Rough figures, taken from calculations and perturbed at random

monoclinic zirconia (P2₁/c, no. 14), substitutional Al impurity at the Zr site complexed with a substitutional Sr impurity at the Zr site
functional: approximate hybrid DFT (HSE06)
binding energy (positive if they attract) (Al_Zr(-1) + Sr_Zr(-2) → Al_Zr–Sr_Zr(-3)): 0.45 eV

zinc oxide, substitutional F impurity at the O site complexed with a substitutional In impurity at the Zn site
functional: approximate hybrid DFT (HSE06)
binding energy (positive if they attract) (Fermi level at the valence band's top): -0.52 eV

monoclinic hafnium oxide (P2₁/c, no. 14), substitutional C impurity at the O site complexed with a substitutional Nb impurity at the Hf site
functional: approximate hybrid DFT (HSE06)
binding energy (positive if they attract) (C_O(+1) + Nb_Hf(+1) → C_O–Nb_Hf(+2)): 1.02 eV

aluminum nitride, substitutional Ca impurity at the Al site complexed with a substitutional O impurity at the N site
functional: approximate hybrid DFT (HSE06)
binding energy (positive if they attract) (Fermi level at the valence band's top): 0.38 eV